Properties predicted by machine learning for real and hypothetical materials

crystal  space group  case  functional  result
orthorhombic rubidium tetrafluorobromate (RbBrF4)  Immm, no. 71  -  ML-r²SCAN + spin-orbit coupling  valence-band spin splitting 0.00 meV
Cd(0001)/Ti-terminated Ti2SnC(0001) (211 MAX type) stack  -  -  ML-r²SCAN+rVV10  interface distance d_int 2.45 Å
trigonal Ba1 Mn1 Na2 O8 V2  P-3, no. 147  -  ML-r²SCAN+U  me* in the ab plane 5.2 mₑ
orthorhombic Ca2 In1 Ni2  Cmmm, no. 65  -  ML-DFT-r2SCAN  13 component of the elastic stiffness tensor in Voigt notation 40 GPa
MnFeIn  Cmmm  -  ML-DFT-r2SCAN  vt 2.55 km/s
tetragonal Ac3 Bi2 S4 Sc3  I4/mmm, no. 139  -  ML-DFT-r2SCAN  E_coh 5.12 eV/atom
rhombohedral C12H24N3O12Sm  R3, no. 146  evaluated at temperature T = 300 K  ML-DFT-r2SCAN  heat-capacity-weighted anharmonic phonon linewidth as a percentage of frequency 6.66
Pd5Mo3  Pmm2  -  ML-DFT-r2SCAN  44 component of the elastic stiffness tensor in Voigt notation 88.5 GPa
InAs/In0.6875Al0.25Ga0.0625As0.9375Sb0.0625, (001) orientation, at the in-plane lattice constant of InAs  -  -  ML-HSE06 + spin-orbit coupling  predicted band gap of In0.6875Al0.25Ga0.0625As0.9375Sb0.0625 0.583 eV
triclinic Li1 Na2 Pa1 Se4  P-1, no. 2  -  ML-r²SCAN+rVV10  E_coh 4.18 eV/atom
rhombohedral Ir1 Ni1 O6 Rh2  R3, no. 146  -  ML-DFT-r2SCAN  33 component of the elastic stiffness tensor in Voigt notation 303 GPa
Hf4NbVS4  Pm  -  ML-DFT-r2SCAN  real part of the dielectric function at 633 nm 4.5
monoclinic Mg2 O8 Zr3  P2/m, no. 10  -  ML-DFT-r2SCAN  mean longitudinal optical phonon energy 76.1 meV
triclinic In2 S1 Te4(100)  P-1, no. 2  from the bulk band edges  ML-r²SCAN+rVV10  electron affinity 4.64 eV
Y2RhLa  P4/mmm  -  ML-DFT-r2SCAN  fraction of incident sunlight absorbed by an opaque specimen 40.2 %
DyCu2Al5  Immm  -  ML-DFT-r2SCAN  color coordinate L* 83.5
tetragonal Ge4 Pd3 Rh1 Sr2  P-4m2, no. 115  -  ML-DFT-r2SCAN  Im ε_inter at ħω = 3 eV 5.69
orthorhombic tantalum oxytrifluoride (TaOF3)  Aem2, no. 39  -  ML-r²SCAN+rVV10  predicted bandgap volume deformation potential αV 1.04 eV
orthorhombic As3 Ca3 Sc1  Cmce, no. 64  neutral V(Ca), at the Ca-rich extreme  ML-r²SCAN+rVV10  energy of formation with atoms fixed at their unrelaxed positions 4.98 eV
monoclinic Na1 O4 Rb1 Zn3  Cm, no. 8  -  ML-r²SCAN + spin-orbit coupling  conduction-band spin-splitting coefficient α 0.0606 eV Å
monoclinic Ca12 Mo3 Pd1 Pt2  C2/c, no. 15  -  ML-DFT-r2SCAN  density of states at the Fermi level 0.611 per eV per atom
monoclinic Cl2 Cu2 I1 Tl1  P21/m, no. 11  -  ML-r²SCAN+rVV10  predicted Eg^dir (with SOC) 2.17 eV
In0.125Ga0.875N/Al0.6875Ga0.3125N on GaN(0001)  -  -  ML-HSE06 + spin-orbit coupling  predicted band gap of In0.125Ga0.875N 2.69 eV
NaCaScN2  P21/c  (102) surface  ML-DFT-r2SCAN  mean in-plane tensile surface stress 0.65 N/m